## junction between CdTe and AlxGa1−xSb (x = 0.125), pseudomorphic on InP(001)
ML-HSE06 + spin-orbit coupling results
remark: this method failed a lab check
conduction band offset of the second layer with respect to the first layer: 0.28 eV